ErGa2/diamond(111) Schottky junction | ML-r2SCAN with HSE06 band edges (remark: this method failed a lab check; 4f levels left out) | n-type Schottky barrier 4.01 eV
SrPd2In [Pnma], (110) surface | ML-r2SCAN | vacuum work function 3.44 eV
WNiPd3 [No. 15] | ML-r2SCAN | estimated band gap 0.00 eV
Zn2GaO2N [No. 36], evaluated at temperature T = 300 K | ML-r2SCAN | monoisotopic lattice thermal conductivity 40 W m⁻¹ K⁻¹